Estimates, from a fitted model

# ML-estimated refractive index n; ML-estimated thermal conductivity [W/(m K)]; ML-estimated forbidden gap [electron-volts]
Sr3(SbO4)2 is 1.85, 2.16, 4.03
Be2AlTlO3F2 is 1.70, 2.77, 5.05
N2H8PtCl3.2F0.8 is 1.73, 1.47, 2.71
Sr3MgB4S10 is 2.13, 1.47, 3.49
BaTcO3 is 2.71, 5.3, 1.18
BeBr8N2F4 is 1.92, 1.02, 2.65
H8C2SeCl6 is 1.66, 1.13, 4.26
CrF6K2Li is 1.46, 2.04, 4.55
Fe1.05Mn0.01Ge0.96H6S0.25O5.75 is 1.71, 1.96, 3.00
La3DyO3N2 is 2.39, 1.65, 2.09
Nb0.4Ti2.6O6 is 2.58, 3.58, 2.86
TlLiS is 2.79, 1.03, 1.79
CoLaS3 is 3.43, 1.73, 0.58
Al2GeO5 is 1.71, 8.5, 7.10
K2MnH12S2O14 is 1.48, 1.21, 5.06
Mg2In2TeS4 is 2.46, 1.78, 2.49